Learned estimates of DFT results for materials that may not exist (not simulated directly)

monolayer HfS2 on Hf(10-10) | ML-r2SCAN+rVV10 | unrelaxed work of separation: 2.74 J/m²
Sc(10-10)/monolayer InSe contact | ML-r2SCAN+rVV10 | unrelaxed work of separation: 5.88 J/m²
monolayer antimonene on Fe(110) | ML-r2SCAN+rVV10 | unrelaxed work of separation: 1.65 J/m²
TiSe2/monolayer arsenene contact | ML-r2SCAN+rVV10 | unrelaxed work of separation: 0.27 J/m²
Re(0001)/monolayer BiOBr contact | ML-r2SCAN+rVV10 | unrelaxed work of separation: 0.57 J/m²
VS2/monolayer SnSe contact | ML-r2SCAN+rVV10 | unrelaxed work of separation: 0.42 J/m²
HfTe2/monolayer GaTe contact | ML-r2SCAN+rVV10 | unrelaxed work of separation: 0.23 J/m²
Cd(10-10)/monolayer ZrNCl contact | ML-r2SCAN+rVV10 | unrelaxed work of separation: 0.29 J/m²
monolayer PbI2 on Fe(110) | ML-r2SCAN+rVV10 | unrelaxed work of separation: 1.32 J/m²
CoSi2(111)/monolayer WSe2 contact | ML-r2SCAN+rVV10 | unrelaxed work of separation: 0.38 J/m²
Hf(0001)/monolayer MoSSe (Se side down) contact | ML-r2SCAN+rVV10 | unrelaxed work of separation: 2.12 J/m²
VN(100)/monolayer GaTe contact | ML-r2SCAN+rVV10 | unrelaxed work of separation: 0.40 J/m²